Estimates, from a fitted model

# ML-estimated Debye temperature [kelvin]; ML-estimated highest zone-center phonon frequency [cm^-1]; ML-estimated formation enthalpy [eV per atom]; ML-estimated atomic volume [Å³ per atom]; ML-estimated thermal conductivity [W/(m K)]
GePd₃Y, 250 249 -0.9 17.08 9
silicon monotelluride, 220 359 -0.15 26.9 3.9
Cu₄GdTl [F4̄3m], 260 241 -0.22 15.98 1.8
Al₃Hf₆N₁₁, 510 802 -1.7 11.47 6.3
HoIn₇Pt₂, 200 190 -0.54 22.4 28
GeMnS₄Tl₂, 180 408 -0.60 25.1 0.72
Ag₄O₂₀Rh₃Ru₃Sr₉, 320 637 -1.9 13.67 1.6
Mn2N, 490 575 -0.38 10.34 10